Estimates from a network trained on simulations for known or invented materials (not simulated directly):

Calculations on Nd2CuAlO6 in P21/c with ML-DFT (r2SCAN) (remark: 4f moments left out) yield a Js of 0.002 T.